Within ML-r²SCANh, O12 Tl5 Y3 (space group No. 230) (remark: without LO-TO splitting) is found to have a highest optical phonon frequency at Γ of 640 cm^-1.
Ac1 La1 Rh2 Zr2 (space group No. 64) was studied in ML-HSE06+D3 (remark: without LO-TO splitting), where its highest optical phonon frequency at Γ equals 203 cm^-1.
Co1 Fe3 In3 O12 Sn1 (space group No. 36) was studied in ML-r²SCAN+U (remark: without LO-TO splitting), where its highest optical phonon frequency at Γ equals 701 cm^-1.
Hf1 La1 O6 Ta1 (space group No. 163) was studied in ML-r2SCAN meta-GGA (remark: without LO-TO splitting), where its highest optical phonon frequency at Γ equals 750 cm^-1.
Within ML-HSE06 hybrid DFT, Ag1 Bi1 O8 Te2 (space group No. 12) (remark: without LO-TO splitting) is found to have a highest optical phonon frequency at Γ of 806 cm^-1.
Within ML-HSEsol, Ga3AsP3H3 (space group Cmc21) (remark: without LO-TO splitting) is found to have a highest optical phonon frequency at Γ of 2501 cm^-1.
Cu3 Mn1 O2 Se2 (space group No. 5) was studied in ML-r2SCAN meta-GGA (remark: without LO-TO splitting), where its highest optical phonon frequency at Γ equals 526 cm^-1.
Within ML-r2SCAN meta-GGA, Ga1 Ta1 W16 (space group No. 123) (remark: without LO-TO splitting) is found to have a highest optical phonon frequency at Γ of 251 cm^-1.
La2 Mn1 O6 W1 (space group No. 14) was studied in ML-r²SCAN+U (remark: without LO-TO splitting), where its highest optical phonon frequency at Γ equals 692 cm^-1.
Nb1 O8 P2 Sr1 (space group No. 156) was studied in ML-r2SCAN meta-GGA (remark: without LO-TO splitting), where its highest optical phonon frequency at Γ equals 1186 cm^-1.
S3 Se3 Tm4 (space group No. 199) was studied in ML-r2SCAN meta-GGA (remark: without LO-TO splitting), where its highest optical phonon frequency at Γ equals 304 cm^-1.
Within ML-r2SCAN meta-GGA, Cr1 Mn3 S8 Zn2 (space group No. 12) (remark: without LO-TO splitting) is found to have a highest optical phonon frequency at Γ of 362 cm^-1.
Cs1 O12 V3 Zr2 (space group No. 167) was studied in ML-r2SCAN meta-GGA (remark: without LO-TO splitting), where its highest optical phonon frequency at Γ equals 1017 cm^-1.
Within ML-r2SCAN meta-GGA, N1 O1 Sm1 Sr1 (space group No. 14) (remark: without LO-TO splitting) is found to have a highest optical phonon frequency at Γ of 533 cm^-1.
Within ML-r2SCAN meta-GGA, Al27 As1 P26 (space group No. 216) (remark: without LO-TO splitting) is found to have a highest optical phonon frequency at Γ of 468 cm^-1.
Within ML-PBEsol+U, eskolaite (Cr2O3) (remark: without LO-TO splitting) is found to have a highest optical phonon frequency at Γ of 670 cm^-1.
Hf1 Ni3 (space group No. 194) was studied in ML-r2SCAN meta-GGA (remark: without LO-TO splitting), where its highest optical phonon frequency at Γ equals 264 cm^-1.
As1 Be2 P3 Si2 (space group No. 5) was studied in ML-r²SCANh (remark: without LO-TO splitting), where its highest optical phonon frequency at Γ equals 600 cm^-1.
Within ML-r²SCAN+rVV10, Cd2 F6 H4 N1 Rb1 (space group No. 6) (remark: without LO-TO splitting) is found to have a highest optical phonon frequency at Γ of 3527 cm^-1.
Ba(OTl)2·3H2O (space group Pnma) was studied in ML-r²SCAN+rVV10 (remark: without LO-TO splitting), where its highest optical phonon frequency at Γ equals 3775 cm^-1.
Mg1 Na1 O7 P2 Rb1 (space group No. 33) was studied in ML-r2SCAN meta-GGA (remark: without LO-TO splitting), where its highest optical phonon frequency at Γ equals 1214 cm^-1.
Ba3LuO4F (space group I4/mcm) was studied in ML-r2SCAN meta-GGA (remark: without LO-TO splitting), where its highest optical phonon frequency at Γ equals 592 cm^-1.
Within ML-r2SCAN meta-GGA, O5 Sb2 (space group No. 66) (remark: without LO-TO splitting) is found to have a highest optical phonon frequency at Γ of 891 cm^-1.
Within ML-PBE0, La5AlSi6O21 (space group C2) (remark: without LO-TO splitting) is found to have a highest optical phonon frequency at Γ of 1070 cm^-1.
Cr1 P1 Ti1 (space group No. 189) was studied in ML-r2SCAN meta-GGA (remark: without LO-TO splitting), where its highest optical phonon frequency at Γ equals 452 cm^-1.
Within ML-r²SCAN+rVV10, Ge1 O4 Sc4 (space group No. 12) (remark: without LO-TO splitting) is found to have a highest optical phonon frequency at Γ of 597 cm^-1.
Within ML-r2SCAN meta-GGA, Be1 F6 K1 Tl1 (space group No. 11) (remark: without LO-TO splitting) is found to have a highest optical phonon frequency at Γ of 836 cm^-1.
Within ML-r2SCAN meta-GGA, Li1 S6 Sc3 Sr1 (space group No. 9) (remark: without LO-TO splitting) is found to have a highest optical phonon frequency at Γ of 383 cm^-1.
Ca2Zn3As2O2 (space group I4/mmm) was studied in ML-r2SCAN meta-GGA (remark: without LO-TO splitting), where its highest optical phonon frequency at Γ equals 479 cm^-1.
Within ML-r²SCANh, As4 Hf2 Hg1 Mg1 (space group No. 82) (remark: without LO-TO splitting) is found to have a highest optical phonon frequency at Γ of 284 cm^-1.
F8 Lu2 Na1 Tl1 (space group No. 14) was studied in ML-r2SCAN meta-GGA (remark: without LO-TO splitting), where its highest optical phonon frequency at Γ equals 493 cm^-1.
O32 Si1 Sr16 V7 (space group No. 2) was studied in ML-r²SCAN+U (remark: without LO-TO splitting), where its highest optical phonon frequency at Γ equals 845 cm^-1.